These calculated values have been blurred a little, so none is exact

| Crystal | Space group | Case | Method | Remark | Result |
|---|---|---|---|---|---|
| A-La2O3 | - | Si_La-Si_La pair | approximate HSE06 | - | transition level below conduction band (+3/+2) 4.47 eV |
| Hf0.5Zr0.5O2 in hafnia's polar orthorhombic form, with Hf and Zr in alternate (001) planes | - | nearest-neighbor pair of Ti in place of one Hf atom and Al replacing a Hf atom | approximate HSE06 | Al_Hf–Ti_Hf can rearrange into a lower defect | stabilization energy of the pair in Al_Hf(-1) + Ti_Hf(-1) → Al_Hf–Ti_Hf(-2) -0.24 eV |
| θ-Al2O3 | - | Si in place of one Al atom paired with a Si atom occupying an Al site | approximate HSE06 | - | ε(0/-2) measured down from the conduction band edge 0.26 eV |
| polar orthorhombic HfO2 | - | La_Hf-Sc_Hf pair | approximate HSE06 | the host may rearrange around La_Hf–Sc_Hf(+1); the host may rearrange around La_Hf(+1) | reaction energy gain for La_Hf(+1) + Sc_Hf(0) → La_Hf–Sc_Hf(+1) 1.16 eV |
| ZrSiO4 | I41/amd | Al substituting for Si immediately neighbouring Al on the Si sublattice | approximate HSE06 | - | binding energy, neutral complex from neutral partners 1.59 eV |
| bixbyite In2O3 | - | Zr_In substitution next to a F_i interstitial | approximate HSE06 | F_i can rearrange into a lower defect | energy gain upon Zr_In(+1) + F_i(0) → Zr_In–F_i(+1) 0.55 eV |
| SiC | - | Sn atom at an interstitial site carrying total charge +2, 4H | approximate r2SCAN | - | migration barrier (within the (0 0 1) plane) 3.42 eV |
| wurtzite AlN | P63mc | nearest-neighbour pair of Be substituting for Al and S at a site normally held by N | approximate HSE06 | at or just beyond a band edge in HSE06 | 0/-1 level relative to the VBM 5.39 eV |
| GeO2 | P3121 | interstitial Ru in the +1 charge state, α-quartz, unpaired electrons: 3 | approximate HSE06 | - | migration barrier (along [0 0 1]) 0.36 eV |
| bulk hexagonal BN | - | C at a site normally held by B next to N occupying one B site | approximate HSE06 | some electrons of C_B–N_B(-2) may be the host's own; the host may rearrange around N_B(-1) | energy gain upon C_B(-1) + N_B(-1) → C_B–N_B(-2) 1.67 eV |
| Cu | Fm-3m | Pt migration by the vacancy mechanism, fcc, on Cu's site, paired with a vacancy of Cu | approximate r2SCAN | - | migration barrier (in all three dimensions) 1.49 eV |
| silicon | - | Ge_Si-C_i pair | approximate HSE06 | - | transition level for +1/0 relative to the VBM 0.11 eV |